# A fitted model's guesses for possibly hypothetical materials

[ML-r2SCAN] GeSiS4 in I-4: mean lattice thermal conductivity with one isotope of each element at 300 K by the Boltzmann equation in r2SCAN = 9.5 W/(m K)
[ML-r2SCAN] Pb6Mg(CO3)7 in C2/c, temperature: 300: mean lattice thermal conductivity with one isotope of each element at 300 K by the Boltzmann equation in r2SCAN = 0.75 W/(m K)
[ML-r2SCAN] MgOTeZn in R3m: mean lattice thermal conductivity with one isotope of each element at 300 K by the Boltzmann equation in r2SCAN = 12.6 W/(m K)
[ML-r2SCAN+rVV10] AlClS in P2_13, 300 K: isotopically pure lattice thermal conductivity = 0.76 W/(m K)
[ML-r2SCAN] GeMgO8P2 in C2/c, 300 K: isotopically pure lattice thermal conductivity = 7.4 W/(m K)
[ML-r2SCAN] CdCs3Te3 in C2/m, 300 K: isotopically pure lattice thermal conductivity = 0.33 W/(m K)
[ML-r2SCAN+rVV10] CsH3Li2S3 in P2_1/m: mean lattice thermal conductivity with one isotope of each element at 300 K by the Boltzmann equation in r2SCAN = 0.98 W/(m K)
[ML-r2SCAN+rVV10] GaSiS in R-3m: mean lattice thermal conductivity with one isotope of each element at 300 K by the Boltzmann equation in r2SCAN = 27.8 W/(m K)
[ML-r2SCAN] Ca2GeS4 in Ama2, 300 K: isotopically pure lattice thermal conductivity = 0.91 W/(m K)
[ML-r2SCAN] Rb2Li2SnO4 in P-1, temperature: 300: mean lattice thermal conductivity with one isotope of each element at 300 K by the Boltzmann equation in r2SCAN = 1.15 W/(m K)
[ML-r2SCAN+rVV10] AgK2NbS4 in Fddd, 300 K: isotopically pure lattice thermal conductivity = 0.49 W/(m K)
[ML-r2SCAN+rVV10] cadmium indium selenide (CdIn2Se4) in I-4: mean lattice thermal conductivity with one isotope of each element at 300 K by the Boltzmann equation in r2SCAN = 3.7 W/(m K)
[ML-r2SCAN+U] CoMoO6Zn2 in C2/c, 300 K: isotopically pure lattice thermal conductivity = 6.6 W/(m K)
[ML-r2SCAN+U] Sc6V7B2O24 in P1, at 300 K: isotopically pure lattice thermal conductivity = 7.3 W/(m K)
[ML-r2SCAN] Pr2S7Si2 in P2_1/c: mean lattice thermal conductivity with one isotope of each element at 300 K by the Boltzmann equation in r2SCAN = 0.93 W/(m K)
[ML-r2SCAN+rVV10] TlBiSe2 in R-3m, at 300 K: isotopically pure lattice thermal conductivity = 1.06 W/(m K)
[ML-r2SCAN] O15SnY6Zr2 in P2_1/c, 300 K: isotopically pure lattice thermal conductivity = 2.54 W/(m K)
[ML-r2SCAN+rVV10] AsBa2I in R-3m, 300 K: isotopically pure lattice thermal conductivity = 1.95 W/(m K)
[ML-r2SCAN] KRbBaMo2O8 in R-3m, at 300 K: isotopically pure lattice thermal conductivity = 0.71 W/(m K)
[ML-r2SCAN+U] Ce7Ni2O16 in Cmc2_1, 300 K: isotopically pure lattice thermal conductivity = 3.5 W/(m K)
[ML-r2SCAN+rVV10] BaIn2Te2 in Pmm2, 300 K: isotopically pure lattice thermal conductivity = 0.80 W/(m K)
[ML-r2SCAN+rVV10] In2RbTe4Tl in I4mm, temperature: 300: mean lattice thermal conductivity with one isotope of each element at 300 K by the Boltzmann equation in r2SCAN = 0.36 W/(m K)
[ML-r2SCAN] InNa3O8P2 in P2_1/c: mean lattice thermal conductivity with one isotope of each element at 300 K by the Boltzmann equation in r2SCAN = 1.41 W/(m K)
[ML-r2SCAN] NiZn3O4 in Pm-3m, temperature: 300: mean lattice thermal conductivity with one isotope of each element at 300 K by the Boltzmann equation in r2SCAN = 15.9 W/(m K)
[ML-r2SCAN+rVV10] spinel MnSc2Se4, temperature: 300: mean lattice thermal conductivity with one isotope of each element at 300 K by the Boltzmann equation in r2SCAN = 6.3 W/(m K)
[ML-r2SCAN+rVV10] CaSn3Te4 in I4132: mean lattice thermal conductivity with one isotope of each element at 300 K by the Boltzmann equation in r2SCAN = 0.98 W/(m K)
[ML-r2SCAN] CsO4STl in Cmcm, 300 K: isotopically pure lattice thermal conductivity = 0.63 W/(m K)
[ML-r2SCAN+U] MnNiO3 in R3c, 300 K: isotopically pure lattice thermal conductivity = 28.1 W/(m K)
[ML-r2SCAN+U] MoO15P5 in P2_1/m, 300 K: isotopically pure lattice thermal conductivity = 1.56 W/(m K)
[ML-r2SCAN+rVV10] Cs7I29Rb7Zn7 in P1, 300 K: isotopically pure lattice thermal conductivity = 0.240 W/(m K)
[ML-r2SCAN] C2La5N3S5 in C2/m, 300 K: isotopically pure lattice thermal conductivity = 2.57 W/(m K)
[ML-r2SCAN+U] AgF6Mn in P-42m, 300 K: isotopically pure lattice thermal conductivity = 1.99 W/(m K)